Neural-network predictions for possibly hypothetical materials.

[ML-r2SCAN] YMgRhPt (space group P4mm): formation enthalpy with spin-orbit coupling = -0.88 eV per atom